compound & method & remark & electron barrier from the first layer into the second [eV] \\
\hline
KTa$_{x}$Sb$_{1-x}$O$_{3}$ (x = 0.5)–LaScO$_{3}$ heterointerface, pseudomorphic on CaZrO$_{3}$(001) & an ML model of a dielectric-dependent hybrid + SOC & this method failed a lab check & 1.77 \\